Task: estimate the ML-r²SCAN+rVV10 result for a-Fe19Si70N11 (at.%, mass density 2.093 g cm⁻³) (remark: a learned potential made the glass).
Answer: Young's modulus 118 GPa

Task: estimate the ML-r²SCAN+rVV10 result for a-Si0.67Zr0.33O1.31N0.46 (remark: a learned potential made the glass).
Answer: Young's modulus 111 GPa